Approximate values from a learned model (not first-principles results)

We ran ML-hybrid DFT (HSE06) on TiSb2O7 [R3m] and found that its predicted band gap E<sub>g</sub> is 3.54 eV.
We ran ML-r2SCAN with HSE06 band edges on BePd on Ge(001) (remark: this method failed a lab check) and found that its Schottky barrier to the conduction band is 0.61 eV.